Q: What does ML-r²SCAN+rVV10 with HSE06 band edges give for V(110) on CuAlO2(01−12) (delafossite structure)?
A: The Schottky barrier height for electrons is 1.74 eV.